film of cubic Ir(111) on tetragonal ZnCN2(110)
functional: ML-r2SCAN+rVV10 with HSE06 band edges
remark: this method failed a lab check
electron barrier: 2.91 eV